Estimates for ideal, clean interfaces

When Re(0001) on Zr-terminated aluminium diboride-structured ZrB$_{2}$(0001) is calculated with ML-predicted r2SCAN+rVV10 (remark: this method has passed no lab check, and failed one on pairs that react), the interface separation energy is 4.9 J/m2.
We ran ML-predicted r2SCAN+rVV10 on a film of cubic VIr$_{3}$(110) on rhombohedral Sb$_{2}$Te$_{3}$(0001) (remark: this method failed a lab check: work of separation) and found that its work of separation per unit area is 2.1 J/m2.
We ran ML-predicted r2SCAN+rVV10 on a film of orthorhombic VB(010) on tetragonal BiOBr(001) (remark: this method failed a lab check: work of separation) and found that its work of separation per unit area is 1 J/m2.
When Re(0001) on wolframite-structured InTaO$_{4}$(−111) is calculated with ML-predicted r2SCAN+rVV10 (remark: this method failed a lab check: a work of adhesion's change between two substrates), the interface separation energy is 1.5 J/m2.
When a film of tetragonal ZnGeP$_{2}$(110) on cubic Ca$_{2}$Ta$_{2}$O$_{7}$(110) is calculated with ML-predicted r2SCAN+rVV10, the work of separation per unit area is 0.8 J/m2.
We ran ML-predicted r2SCAN+rVV10 on Ti(0001) on BeAl2O4(100) (olivine structure) (remark: this method failed a lab check: a work of adhesion's change between two substrates) and found that its interface separation energy is 2.4 J/m2.
We ran ML-predicted r2SCAN+rVV10 on a film of cubic TaN(100) on monoclinic XeF$_{3}$(11-1) (remark: this method failed a lab check: work of separation) and found that its work of separation per unit area is 4.9 J/m2.
We ran ML-predicted r2SCAN+rVV10 on a film of orthorhombic InS(010) on cubic AlP(111)A and found that its work of separation per unit area is 1.5 J/m2.
We ran ML-predicted r2SCAN+rVV10 on a film of cubic Ag(110) on hexagonal Pt$_{2}$Ge(10-10) and found that its work of separation per unit area is 2.4 J/m2.
When C2/c Nb2O5(100) on Cmc21 Zn2PN3(100) is calculated with ML-predicted r2SCAN+rVV10, the work of separation per unit area is 1.7 J/m2.
We ran ML-predicted r2SCAN+rVV10 on a film of hexagonal Ho(0001) on cubic Mg$_{2}$Si(110) (remark: this method failed a lab check: work of separation) and found that its work of separation per unit area is 2.1 J/m2.
We ran ML-predicted r2SCAN+rVV10 on a film of cubic Rh$_{2}$P(100) on tetragonal CuBSe$_{2}$(101) (remark: this method failed a lab check: work of separation) and found that its work of separation per unit area is 2.2 J/m2.
We ran ML-predicted r2SCAN+rVV10 on a film of monoclinic In$_{2}$Ge$_{2}$O$_{7}$(010) on trigonal BaMg$_{2}$P$_{2}$(0001) and found that its work of separation per unit area is 1.9 J/m2.
We ran ML-predicted r2SCAN+rVV10 on P6/mmm BaAg5(10-10) on Pm-3m LaSn3(111) and found that its work of separation per unit area is 1.3 J/m2.
We ran ML-predicted r2SCAN+rVV10 on a film of tetragonal WB(001) on hexagonal TaSi$_{2}$(10-10) and found that its work of separation per unit area is 3.6 J/m2.
When Fm-3m BaTe(100) on Ibam SiS2(110) is calculated with ML-predicted r2SCAN+rVV10, the work of separation per unit area is 0.2 J/m2.
When a film of cubic SrPd$_{2}$(111) on rhombohedral AlF$_{3}$(0001) is calculated with ML-predicted r2SCAN+rVV10 (remark: this method failed a lab check: work of separation), the work of separation per unit area is 0.7 J/m2.
When a film of orthorhombic Ba$_{2}$ZnAs$_{2}$(010) on tetragonal Sr$_{4}$As$_{2}$O(001) is calculated with ML-predicted r2SCAN+rVV10, the work of separation per unit area is 1.1 J/m2.
We ran ML-predicted r2SCAN+rVV10 on a film of cubic PrMg(100) on cubic AlAs(110) (remark: this method failed a lab check: work of separation) and found that its work of separation per unit area is 1.9 J/m2.
We ran ML-predicted r2SCAN+rVV10 on Fe(110) on Si$_{3}$N$_{4}$(10−10) (β-silicon nitride type) (remark: this method failed its lab check) and found that its interface separation energy is 3.1 J/m2.
We ran ML-predicted r2SCAN+rVV10 on a film of tetragonal Sn(100) on cubic LaPd$_{3}$(110) and found that its work of separation per unit area is 2.6 J/m2.
When Cmcm TaB(001) on R-3m RbTmS2(10-14) is calculated with ML-predicted r2SCAN+rVV10 (remark: this method failed a lab check: work of separation), the work of separation per unit area is 1.4 J/m2.
When a film of hexagonal Co(10-11) on hexagonal La(0001) is calculated with ML-predicted r2SCAN+rVV10, the work of separation per unit area is 3.3 J/m2.
When Ni(001) on Co2Si-structured Ni$_{2}$Si(101) is calculated with ML-predicted r2SCAN+rVV10 (remark: this method has passed no lab check, and failed one on pairs that react), the interface separation energy is 4.4 J/m2.